Calculated results with some random noise added

With approximate HSE06, we obtain for C in place of one Al atom in α-Al2O3 a transition level above valence band (0/-1) of 5.19 eV.